Rough figures, taken from calculations and perturbed at random.

The approximate r²SCAN (Ansatz, on VASP's structure) prediction for the ΦBn shift of Se for Ge in plane 3 (site 3, with 1 Ti, 1 Ge and 2 Si as neighbours) at a contact of amorphous Ti0.62(Si,Ge)0.38 on Si0.5Ge0.5, sample 3 is about -0.5 eV.
For a system consisting of the Al0.5625Ga0.4375As/AlAs0.8125P0.1875 heterojunction, strained to GaAs (001), the approximate HSE06 + spin-orbit coupling conduction band offset Ec(AlAs0.8125P0.1875) − Ec(Al0.5625Ga0.4375As) is -0.4 eV.
For aluminum hopping between interstitial positions in zinc-blende gallium(III) phosphide (F-43m, charge state +3), approximate DFT-r2SCAN gives the Em (3D) as 1.16 eV.
The pair binding energy (La_Zr′ + Nb_Zr^{×} ⇌ (La_Zr–Nb_Zr)′, positive means attraction) for Nb_Zr-La_Zr in baddeleyite (zirconium dioxide), according to approximate DFT-r2SCAN, is about 0.15 eV.
For monolayer CdPSe3 stacked on monolayer arsenene (remark: this method failed a lab check: barrier for holes), approximate r²SCAN+rVV10 with HSE06 band edges gives the valence band offset Ev(arsenene) − Ev(CdPSe3) as about 1.06 eV.
